Ag2Nb4O11 (No. 9) (temp. 300 K) was studied in ML-r²SCAN, where its percent of lattice heat conduction due to interband phonon tunneling equals 56.9. Sr3ZnSb2O9 (No. 143) (temp. 300 K) was studied in ML-r²SCAN, where its percent of lattice heat conduction due to interband phonon tunneling equals 28.6. Li2ZnGeO4 (No. 31) (temp. 300 K) was studied in ML-r²SCAN, where its percent of lattice heat conduction due to interband phonon tunneling equals 1.5. Within ML-r²SCAN, NaTiO(AsO4) (No. 14) (temp. 300 K) is found to have a percent of lattice heat conduction due to interband phonon tunneling of 24.2. Within ML-r²SCAN, MgAgB9O15 (No. 161) (temp. 300 K) is found to have a percent of lattice heat conduction due to interband phonon tunneling of 35.2. Within ML-r2SCAN+rVV10, Ba2HgSe3 (No. 187) (temp. 300 K) is found to have a percent of lattice heat conduction due to interband phonon tunneling of 12.5. Within ML-r²SCAN, SrYAgSe2Te (No. 63) (temp. 300 K) is found to have a percent of lattice heat conduction due to interband phonon tunneling of 10.7. Within ML-r2SCAN+rVV10, Sr5Sb2O2 (No. 123) (temp. 300 K) is found to have a percent of lattice heat conduction due to interband phonon tunneling of 6.2. Within ML-r²SCAN, Mn3Cd3GeSe6S2 (No. 4) (temp. 300 K) is found to have a percent of lattice heat conduction due to interband phonon tunneling of 5.9. Within ML-r²SCAN, CaSeO4 (No. 14) (temp. 300 K) is found to have a percent of lattice heat conduction due to interband phonon tunneling of 28.8. RbVN2 (No. 64) (temp. 300 K) was studied in ML-r²SCAN, where its percent of lattice heat conduction due to interband phonon tunneling equals 6.2. Within ML-r²SCAN, Sr2YBiO6 (No. 148) (temp. 300 K) is found to have a percent of lattice heat conduction due to interband phonon tunneling of 26.5. Within ML-r²SCAN, AgAlSeS (No. 1) (temp. 300 K) is found to have a percent of lattice heat conduction due to interband phonon tunneling of 18.4. PbSi2O6 (C2/m) (at 300 K) was studied in ML-r2SCAN+rVV10, where its percent of lattice heat conduction due to interband phonon tunneling equals 2.6. Within ML-r²SCAN, Ag2AlBS4 (No. 82) (temp. 300 K) is found to have a percent of lattice heat conduction due to interband phonon tunneling of 15.2. Sr4PdTi2O10 (No. 64) (temp. 300 K) was studied in ML-r²SCAN, where its percent of lattice heat conduction due to interband phonon tunneling equals 40.8. Zn2SnSe4 (No. 111) (temp. 300 K) was studied in ML-r2SCAN+rVV10, where its percent of lattice heat conduction due to interband phonon tunneling equals 1.4. Within ML-r2SCAN+rVV10, AgGaS2 (I-42d) (at 300 K) is found to have a percent of lattice heat conduction due to interband phonon tunneling of 12.4. Within ML-r2SCAN+rVV10, La2CuGaSe5 (Cmc21) (at 300 K) is found to have a percent of lattice heat conduction due to interband phonon tunneling of 14.5. Within ML-r2SCAN+rVV10, ordered SnTe0.5S0.5 (No. 122) (temp. 300 K) is found to have a percent of lattice heat conduction due to interband phonon tunneling of 10.4. Within ML-r²SCAN, MgSbS2Cl (No. 2) (temp. 300 K) is found to have a percent of lattice heat conduction due to interband phonon tunneling of 11.7. HfMnO3 (Cmcm) (at 300 K) was studied in ML-r2SCAN+U, where its percent of lattice heat conduction due to interband phonon tunneling equals 9.1. FeAlTeO6 (No. 163) (temp. 300 K) was studied in ML-r2SCAN+U, where its percent of lattice heat conduction due to interband phonon tunneling equals 3.5. Ba2OSe (No. 129) (temp. 300 K) was studied in ML-r²SCAN, where its percent of lattice heat conduction due to interband phonon tunneling equals 5.0. GaAl2P3 (No. 9) (temp. 300 K) was studied in ML-r²SCAN, where its percent of lattice heat conduction due to interband phonon tunneling equals 0.4. CuPtCl2O4 (P1) (at 300 K) was studied in ML-r2SCAN+U, where its percent of lattice heat conduction due to interband phonon tunneling equals 4.0. Cs3RhO3 (No. 14) (temp. 300 K) was studied in ML-r²SCAN, where its percent of lattice heat conduction due to interband phonon tunneling equals 26.4. Within ML-r2SCAN+rVV10, Ho4Ga3FeBr24 (No. 15) (temp. 300 K) is found to have a percent of lattice heat conduction due to interband phonon tunneling of 34.0. Cr2VGdO6 (P1) (at 300 K) was studied in ML-r2SCAN+U, where its percent of lattice heat conduction due to interband phonon tunneling equals 3.4. RbLaSeTe (R3m) (at 300 K) was studied in ML-r2SCAN+rVV10, where its percent of lattice heat conduction due to interband phonon tunneling equals 2.7. Fe2GeO4 (Pnma) (at 300 K) was studied in ML-r2SCAN+U, where its percent of lattice heat conduction due to interband phonon tunneling equals 12.4. ZnSiAsP (No. 24) (temp. 300 K) was studied in ML-r²SCAN, where its percent of lattice heat conduction due to interband phonon tunneling equals 0.3.